| Formula | Symmetry | Method | Estimated band gap with spin-orbit coupling [eV] |
|---|---|---|---|
| SrMg(AsO4)F | C2/c | ML-DFT-HSE06 | 6.3 |
| K2NaLiS2 | Ibam | ML-DFT-HSE06 | 4.0 |
| La2In3Ga10W3 | C2 | ML-DFT-r2SCAN | 0.0 |
| InPNF5 | P-1 | ML-DFT-HSE06 | 5.2 |
| Ba2GeS3F2 | C2 | ML-DFT-HSE06 | 3.8 |
| CaAgBi2 | P4/nmm | ML-r2SCAN+rVV10 | 0.0 |
| tribarium diantimonide | I-42d | ML-r2SCAN+rVV10 | 0.8 |
| KCaPuBr6 | P-31c | ML-r2SCAN+U | 1.8 |
| AcMg2H7 | P41212 | ML-GW (G₀W₀@r2SCAN) | 4.6 |
| LaIn15O24 | C2 | ML-DFT-HSE06 | 2.6 |
| K5IO6 | C2/m | ML-DFT-r2SCAN | 2.4 |
| CsNpNbO6 | Imma | ML-DFT-HSE06 | 3.0 |